Estimates, from a fitted model

Columns: ML-estimated mean atomic volume [Å^3]; ML-estimated enthalpy of formation from the elements [eV/atom]
ThO₆: 14.78 -1.56
Mg₂Pu: 25.6 -0.11
SiAcCNH₃Br₃: 20.7 -1.10
Th₄Co₂InAl₄: 21.9 -0.50
K₃Th₂Cu₁.₅Ag₁.₅S₇: 24.5 -1.46
Rb₂U₃Br₄O₂₀: 17.01 -1.53
Na₃O₄U (Fmmm): 13.42 -2.66
ThTa2O7: 12.71 -3.40